Surrogate-model predictions

## R-3m Y2C(0001) on Fm-3m BaF2(111)
ML-estimated r2SCAN+rVV10 results
remark: this method failed a lab check: work of separation
separation work: 0.8 J/m2

## Nb$_3$Si$_2$(100)/Os(0001)
ML-estimated r2SCAN+rVV10 results
separation work: 4.5 J/m2

## P63/mmc Ru(0001) on C2/m Nb2Se(100)
ML-estimated r2SCAN+rVV10 results
separation work: 3.3 J/m2

## Nb$_2$C(011)/Sn(100)
ML-estimated r2SCAN+rVV10 results
separation work: 2.3 J/m2

## TiTc(100)/GaAs(100)
ML-estimated r2SCAN+rVV10 results
remark: this method failed a lab check: work of separation
separation work: 3.3 J/m2

## Pm-3m Ni3Si(100) on P4/nmm BaHI(001)
ML-estimated r2SCAN+rVV10 results
remark: this method failed a lab check: work of separation
separation work: 0.9 J/m2

## HoS(100)/K$_2$Se(111)
ML-estimated r2SCAN+rVV10 results
remark: this method failed a lab check: work of separation
separation work: 0.4 J/m2

## TaIr$_3$(111)/Al(100)
ML-estimated r2SCAN+rVV10 results
separation work: 4.6 J/m2

## Fm-3m Cu(111) on I41/amd Sn(100)
ML-estimated r2SCAN+rVV10 results
separation work: 2.1 J/m2

## Ba(110) on TaN(110) (rock salt structure)
ML-estimated r2SCAN+rVV10 results
remark: this method has passed no lab check, and failed one on pairs that react
ideal work of separation (W$_{sep}$): 2.5 J/m2

## Sn-terminated SrSnO$_3$(010) (orthorhombic perovskite structure)/CuAu(101) interface
ML-estimated r2SCAN+rVV10 results
remark: this method failed a lab check: a work of adhesion's change between two substrates
ideal work of separation (W$_{sep}$): 1.3 J/m2

## PtCoO$_2$(01$\bar{1}$2)/CoGa(110)
ML-estimated r2SCAN+rVV10 results
separation work: 2.4 J/m2